# A fitted model's guesses for known or invented materials (not calculations)

Calculations on a dilute Nb solute in iron (Fe) (Im-3m) with ML-r²SCAN yield a heat of solution from its element of 0.16 eV.

Calculations on Mn3P7WO23 (P21) with ML-r2SCAN+U and HSE06 yield a static dielectric constant of 6.8.

With ML-r²SCAN, we obtain for N and Si on each other's sites in Fe2NSi (Pmm2) (charge: 0) an energy to exchange two nearby atoms of 4.43 eV.

With ML-r²SCAN, we obtain for AuAl5S8 (F-43m) (temperature: 300) a mean lattice thermal conductivity with one isotope of each element at 300 K by the Boltzmann equation in r2SCAN of 2.00 W/(m K).